| compound | space group | case | theory | remark | result |
|---|---|---|---|---|---|
| Hf₇TeO₁₆ | Pc, No. 7 | interstitial Na atom, under the most favorable growth conditions for the defect | ML-r2SCAN with HSE06 band edges | further charges may be stable | formation energy with Fermi level in mid gap 2.76 eV |
| NiIn₂O₄ | P2₁/c, No. 14 | In interstitial, under the most favorable growth conditions for the defect | ML-r2SCAN with HSE06 band edges | further charges may be stable | formation energy with Fermi level in mid gap 1.42 eV |
| ordered Ca₀.₂₅Sr₀.₇₅Se | Cm, No. 8 | vacant Sr site, under the most favorable growth conditions for the defect | ML-r2SCAN with HSE06 band edges | further charges may be stable | formation energy with Fermi level in mid gap 1.20 eV |
| ordered Mg₀.₅Zn₀.₅Se | Pna2₁, No. 33 | Li incorporated on the Zn sublattice, under the most favorable growth conditions for the defect | ML-r2SCAN+rVV10 with HSE06 band edges | further charges may be stable | formation energy with Fermi level in mid gap 0.07 eV |
| Sr2CdZnO2S2 | Cm | La on Sr's site, in the growth that favours it most | ML-r2SCAN with HSE06 band edges | further charges may be stable | formation energy with Fermi level in mid gap -0.36 eV |
| Ca₂(Se₂O₅)(SeO₃) | P-1, No. 2 | interstitial S atom, under the most favorable growth conditions for the defect | ML-r2SCAN with HSE06 band edges | further charges may be stable | formation energy with Fermi level in mid gap 4.37 eV |
| Si₄CS₆ | F-43m, No. 216 | B incorporated on the C sublattice | an ML model of the study of a defect (r2SCAN+rVV10, against HSE06's band edges, with one trapped carrier's self-interaction removed) | further charges may be stable | defect's formation energy in mid-gap, under the growth that favours it 0.65 eV |
| ordered SnTe₀.₂S₀.₈ | Cc, No. 9 | S-on-Sn antisite, under the most favorable growth conditions for the defect | ML-r2SCAN with HSE06 band edges | further charges may be stable | formation energy with Fermi level in mid gap 1.74 eV |
| antimony pentoxide | C2/c, No. 15 | C incorporated on the O sublattice, under the most favorable growth conditions for the defect | ML-r2SCAN with HSE06 band edges | further charges may be stable | formation energy with Fermi level in mid gap 3.48 eV |
| HfSiO4 | I41/amd | interstitial Ne | an ML model of the study of a defect (r2SCAN, against HSE06's band edges) | further charges may be stable | defect's formation energy in mid-gap, under the growth that favours it 3.58 eV |
| KErO₂ | R-3m, No. 166 | Tb incorporated on the Er sublattice, under the most favorable growth conditions for the defect | ML-r2SCAN with HSE06 band edges | further charges may be stable | formation energy with Fermi level in mid gap -0.03 eV |
| CsErCdTe3 | Cmcm | Mg on Er's site, in the growth that favours it most | ML-r2SCAN+rVV10 with HSE06 band edges | further charges may be stable | formation energy with Fermi level in mid gap -0.10 eV |
| sodium monouranate | P2/m, No. 10 | Al incorporated on the Na sublattice, under the most favorable growth conditions for the defect | ML-r2SCAN+rVV10 with HSE06 band edges | further charges may be stable | formation energy with Fermi level in mid gap 0.83 eV |
| Al₂O₂Se | Cmcm, No. 63 | O-on-Se antisite, under the most favorable growth conditions for the defect | ML-r2SCAN+rVV10 with HSE06 band edges | further charges may be stable | formation energy with Fermi level in mid gap 2.14 eV |
| carbon | Fd-3m, No. 227 | interstitial H atom, under the most favorable growth conditions for the defect | ML-r2SCAN with HSE06 band edges | further charges may be stable | formation energy with Fermi level in mid gap 5.87 eV |
| CdBeGe₂As₄ | I-4, No. 82 | Bi incorporated on the Be sublattice | an ML model of the study of a defect (r2SCAN, against HSE06's band edges) | further charges may be stable | defect's formation energy in mid-gap, under the growth that favours it 1.46 eV |